Estimated by a model fitted to DFT

a film of cubic V3Sb(100) on cubic ThN(100) was studied in estimated r2SCAN+rVV10, where its work of separation W_sep equals 2.52 J/m2. I4/mmm ZrAl3(001) on Fd-3m Ge(100) was studied in estimated r2SCAN+rVV10 (remark: this method failed a lab check: work of separation), where its work of separation W_sep equals 2.72 J/m2.